A neutral missing Sb atom (VSb) in AlZr6Sb4 in Cmcm (Sb-rich) was studied in ML-r²SCAN, where its defect formation energy equals 3.52 eV. Within ML-PBEsol, a neutral missing N atom (VN) in ScGe2N in P63/mmc (N-rich) is found to have a defect formation energy of 2.71 eV. Within ML-r²SCAN, a neutral missing Mg atom (VMg) in Mg17Ge9 in Cm (Mg-rich) is found to have a defect formation energy of 0.38 eV. Within ML-r²SCAN, a neutral Zr vacancy in Zr2Ag in P-62m (Zr-rich) is found to have a defect formation energy of 2.16 eV. Within ML-r²SCAN, a neutral missing Zn atom (VZn) in ZnSiNiPt in P-3m1 (Zn-rich) is found to have a defect formation energy of 0.96 eV. Within ML-r²SCAN, a neutral N vacancy in LaYb2Zr3NbN7 in R3 (N-rich) is found to have a defect formation energy of 3.50 eV. A neutral missing Re atom (VRe) in Mo2Re2N in R-3m (Re-rich) was studied in ML-r²SCAN, where its defect formation energy equals 1.84 eV. Within ML-r²SCAN+U, a neutral missing C atom (VC) in Hf2Ti3CrC2N6 in Ima2 (C-rich) is found to have a defect formation energy of 0.24 eV. A neutral missing O atom (VO) in K2ZrGe3O9 in P63/m (O-rich) was studied in ML-HSE06, where its defect formation energy equals 3.44 eV. Within ML-r²SCAN, a neutral missing O atom (VO) in Ac7LaAg2O14 in P-43m (O-rich) is found to have a defect formation energy of 1.05 eV. Within ML-r²SCAN, a neutral missing N atom (VN) in Gd2ZnN2 in I4/mmm (N-rich) is found to have a defect formation energy of 3.06 eV. A neutral Te vacancy in Hg5Al2Te8 in I-4m2 (Te-rich) was studied in ML-r²SCAN, where its defect formation energy equals 1.39 eV. Within ML-r²SCAN, a neutral missing C atom (VC) in Hf17SnO19C11 in Cm (C-rich) is found to have a defect formation energy of 0.49 eV. Within ML-r²SCAN, a neutral missing O atom (VO) in NaBa4YIr2O12 in R-3m (O-rich) is found to have a defect formation energy of 2.83 eV. A neutral missing O atom (VO) in PbGa4O7 in Pmn21 (O-rich) was studied in ML-r²SCAN+rVV10, where its defect formation energy equals 3.63 eV. Within ML-r²SCAN, a neutral missing N atom (VN) in CaHf6BiN3 in Pccm (N-rich) is found to have a defect formation energy of 4.08 eV. Within ML-r²SCAN, a neutral C vacancy in ZrSb5C6 in C2/m (C-rich) is found to have a defect formation energy of 0.78 eV. Within ML-r²SCAN, a neutral missing Sc atom (VSc) in Sc6IrO12 in R-3 (Sc-rich) is found to have a defect formation energy of 12.55 eV. Within ML-r²SCAN, a neutral Mo vacancy in CoGe2MoP4 in P21 (Mo-rich) is found to have a defect formation energy of 3.44 eV. A neutral missing N atom (VN) in Hf2ON2 in Ibca (N-rich) was studied in ML-r²SCAN, where its defect formation energy equals 4.53 eV. A neutral O vacancy in LiPO3 in R3c (O-rich) was studied in ML-r²SCAN, where its defect formation energy equals 4.30 eV. Within ML-r²SCAN, a neutral missing Ga atom (VGa) in TlGaTe2 in C2 (Ga-rich) is found to have a defect formation energy of 2.34 eV. Within ML-r²SCAN+rVV10, a neutral missing Te atom (VTe) in Mg5Sb2Te2 in Cmce (Te-rich) is found to have a defect formation energy of 3.57 eV. A neutral missing Pd atom (VPd) in Pd10CoAl3 in P63/mmc (Pd-rich) was studied in ML-r²SCAN, where its defect formation energy equals 1.15 eV.